Machine-learning estimates, not calculations

ML-predicted r²SCAN+rVV10 predicts that Fm-3m LaH2(111) on R-3m KLaTe2(10-14) (remark: this method failed a lab check: work of separation) has a work of separation of 0.79 J/m². ML-predicted r²SCAN+rVV10 gives orthorhombic Ca3GeO(121) on top of rhombohedral AlF3(10-14) a work of separation of 1.08 J/m². ML-predicted r²SCAN+rVV10 gives tetragonal Zr2Si(211) on top of CsCl-type TiTc(100) a work of separation of 5.07 J/m². ML-predicted r²SCAN+rVV10 gives Pm-3m TmIn3(100) on Fm-3m BaO(100) (remark: this method failed a lab check: work of separation) a work of separation of 0.84 J/m². ML-predicted r²SCAN+rVV10 predicts that hexagonal Cr2AlC(10-10) on top of hexagonal ZnS(10-10) (remark: this method failed a lab check: work of separation) has a work of separation of 1.09 J/m². ML-predicted r²SCAN+rVV10 gives Mn5Si3-type Ti5Si3(10-10) on top of cementite-type Cr3C(010) a work of separation of 5.15 J/m². ML-predicted r²SCAN+rVV10 predicts that orthorhombic VB(010) on top of orthorhombic CoGe2(111) has a work of separation of 3.61 J/m². ML-predicted r²SCAN+rVV10 predicts that tetragonal Ti5Si4(101) on top of cubic Rb2PtCl6(100) (remark: this method failed a lab check: work of separation) has a work of separation of 0.75 J/m².